Thanks — so Cu3NbS1.25Se2.75 has an ML-estimated total thermal conductivity of 3.37 W/(m K), right?
# room-temperature ML-estimated direct gap E_g^d for Mg8OSe7
value = '3.7 eV'